hexagonal SrPd5(10-10) deposited on cubic PbTe(100) / ML-r2SCAN+rVV10 with HSE06 band edges (remark: this method failed a lab check) / barrier height ΦBn: 0.0 eV
P42/mnm IrO2(100) on Fm-3m CaF2(110) / ML-r2SCAN+rVV10 with HSE06 band edges (remark: this method failed a lab check) / barrier height ΦBn: 4.1 eV
Pm-3m ThTe(110) on Fddd BaAu2P4(001) / ML-r2SCAN+rVV10 with HSE06 band edges (remark: this method failed a lab check) / barrier height ΦBn: 0.3 eV
cubic MgAg(110) deposited on rhombohedral CaCO3(10-11) / ML-r2SCAN+rVV10 with HSE06 band edges (remark: this method failed a lab check) / barrier height ΦBn: 2.5 eV
cubic Ti2C(111) deposited on cubic AlP(110) / ML-r2SCAN+rVV10 with HSE06 band edges (remark: this method failed a lab check) / barrier height ΦBn: 0.5 eV
cubic YSe(100) deposited on rhombohedral KNdS2(10-14) / ML-r2SCAN+rVV10 with HSE06 band edges (remark: this method failed a lab check; 4f levels left out) / barrier height ΦBn: 0.2 eV
P42/mnm IrO2(100) on Cm AlGa3N4(010) [wurtzite (11-20)] / ML-r2SCAN+rVV10 with HSE06 band edges (remark: this method failed a lab check) / barrier height ΦBn: 2.0 eV
fcc Pd(111) deposited on trigonal Se(10-10) / ML-r2SCAN+rVV10 with HSE06 band edges (remark: this method failed a lab check) / barrier height ΦBn: 0.9 eV